amorphous Si95B5 oxynitride with 64% N by ML-r²SCAN+rVV10 (remark: a learned potential made the glass) -> formation energy -1.63 eV/atom
melt-quenched amorphous Zr19.6P5.7B4.7Al3.7O66.2 by ML-r²SCAN+rVV10 (remark: a learned potential made the glass) -> formation energy -3.26 eV/atom